Estimates for ideal, clean interfaces

the tetragonal SrTiN2(001)/orthorhombic Li2PdO2(001) interface was studied in surrogate r2SCAN+rVV10, where its interfacial work of separation equals 1.42 J m-2.
Rh(001) on YB6(111) (calcium hexaboride structure) was studied in surrogate r2SCAN+rVV10 (remark: this method has passed no lab check, and failed one on pairs that react), where its interfacial work of separation equals 3.8 J m-2.
the cubic Cu3Au(111)/antifluorite Mg2Si(111) interface was studied in surrogate r2SCAN+rVV10 (remark: this method failed a lab check: work of separation), where its interfacial work of separation equals 1.55 J m-2.
Within surrogate r2SCAN+rVV10, P4/mmm TiAlN2(110) [rock salt (100)] on P63/mmc MnAs(10-10) is found to have an interfacial work of separation of 0.89 J m-2.
the tetragonal TaAs(001)/orthorhombic Sr2PdO3(001) interface was studied in surrogate r2SCAN+rVV10 (remark: this method failed a lab check: work of separation), where its interfacial work of separation equals 2.17 J m-2.
Within surrogate r2SCAN+rVV10, the rhombohedral ZrCl2(0001)/perovskite SrBiO3(011) interface is found to have an interfacial work of separation of 0.2 J m-2.
the cubic ScB12(111)/cubic TiIr3(100) interface was studied in surrogate r2SCAN+rVV10, where its interfacial work of separation equals 6.16 J m-2.
P63mc MgTe(10-10) on Fm-3m KCl(100) was studied in surrogate r2SCAN+rVV10, where its interfacial work of separation equals 0.32 J m-2.
the cubic Nb3Sn(100)/bcc Na(100) interface was studied in surrogate r2SCAN+rVV10, where its interfacial work of separation equals 1.18 J m-2.
Within surrogate r2SCAN+rVV10, Cr(110) on KMgF3(110) (cubic perovskite structure) (remark: this method failed a lab check: a work of adhesion's change between two substrates) is found to have an interfacial work of separation of 0.83 J m-2.
the perovskite LaLuO3(001)/tetragonal ZnSnAs2(110) interface was studied in surrogate r2SCAN+rVV10, where its interfacial work of separation equals 1.22 J m-2.
the tetragonal CuGaS2(101)/mullite-type Bi2Al4O9(010) interface was studied in surrogate r2SCAN+rVV10, where its interfacial work of separation equals 0.36 J m-2.
Within surrogate r2SCAN+rVV10, the trigonal PtSe2(0001)/hexagonal BaAgSb(0001) interface (remark: this method failed a lab check: work of separation) is found to have an interfacial work of separation of 0.62 J m-2.
Within surrogate r2SCAN+rVV10, the WO3(010) (monoclinic tungsten trioxide type)/Rh(001) interface (remark: this method failed a lab check: a work of adhesion's change between two substrates) is found to have an interfacial work of separation of 0.94 J m-2.
Within surrogate r2SCAN+rVV10, the fcc Al(110)/Heusler Co2FeSi(111) interface is found to have an interfacial work of separation of 4.19 J m-2.
Within surrogate r2SCAN+rVV10, the monoclinic TaAs2(20-1)/α-Li3N(11-20) interface (remark: this method failed a lab check: work of separation) is found to have an interfacial work of separation of 1.67 J m-2.
Within surrogate r2SCAN+rVV10, the orthorhombic SrNbO3(010)/tetragonal Si3Ge(110) [diamond structure (100)] interface (remark: this method failed a lab check: work of separation) is found to have an interfacial work of separation of 2.13 J m-2.
6H SiC(0001)A on P63/mmc K3Sb(0001) was studied in surrogate r2SCAN+rVV10, where its interfacial work of separation equals 1.18 J m-2.
Fm-3m LiI(110) on Fddd Sc2S3(001) was studied in surrogate r2SCAN+rVV10, where its interfacial work of separation equals 0.44 J m-2.
Within surrogate r2SCAN+rVV10, the TaN-ended TaN(10−11) (tungsten carbide structure)/TiAl(101) interface (remark: this method has passed no lab check, and failed one on pairs that react) is found to have an interfacial work of separation of 3.82 J m-2.
Within surrogate r2SCAN+rVV10, Pmmn Cu3Sn(100) on Pnma SnSe(100) (remark: this method failed a lab check: work of separation) is found to have an interfacial work of separation of 0.67 J m-2.
the Nb-ended NbB2(0001) (aluminium diboride type)/Rh(001) interface was studied in surrogate r2SCAN+rVV10 (remark: this method has passed no lab check, and failed one on pairs that react), where its interfacial work of separation equals 6.66 J m-2.
Within surrogate r2SCAN+rVV10, the hexagonal LaCu2(10-11)/tetragonal WB(112) interface is found to have an interfacial work of separation of 2.99 J m-2.
Pm-3m HoHg(100) on Fm-3m Al(111) was studied in surrogate r2SCAN+rVV10, where its interfacial work of separation equals 2.39 J m-2.
Within surrogate r2SCAN+rVV10, the orthorhombic CuTe(001)/rhombohedral ZrCl2(0001) interface (remark: this method failed a lab check: work of separation) is found to have an interfacial work of separation of 0.24 J m-2.
the fcc Ag(110)/monoclinic CoGe(110) interface was studied in surrogate r2SCAN+rVV10, where its interfacial work of separation equals 2.15 J m-2.
Within surrogate r2SCAN+rVV10, the CsCl-type YbIn(110)/TaN(10-11) (P-6m2) interface is found to have an interfacial work of separation of 2.87 J m-2.
Fd-3m LuIr2(111) on R-3m Pt2Te3(0001) was studied in surrogate r2SCAN+rVV10, where its interfacial work of separation equals 1.96 J m-2.
Within surrogate r2SCAN+rVV10, the fergusonite GdNbO4(010)/cubic TiPtSn(110) interface is found to have an interfacial work of separation of 1.23 J m-2.
the CoSi(110) (FeSi type)/Y(0001) interface was studied in surrogate r2SCAN+rVV10 (remark: this method has passed no lab check, and failed one on pairs that react), where its interfacial work of separation equals 3.51 J m-2.
Within surrogate r2SCAN+rVV10, the zircon-type NbBO4(100)/cubic GaN(111)A interface is found to have an interfacial work of separation of 2.25 J m-2.
Within surrogate r2SCAN+rVV10, Pnma CsPbBr3(010) on P63/mmc LaSeF(10-10) is found to have an interfacial work of separation of 0.47 J m-2.